{"compound": "YHf2Ge6", "space_group": "P6/mmm", "system": "(11-21) surface", "method": "ML-r2SCAN", "CO adsorption energy (r2SCAN) [eV]": -1.4}